Estimated by a model fitted to DFT

When the indium–nickel complex (In(Ga)–Ni(i)) in GaN is calculated with ML-estimated hybrid DFT (HSE06) (remark: shallow levels aren't counted), the transition level above valence band (+2/+1) is 0.81 eV.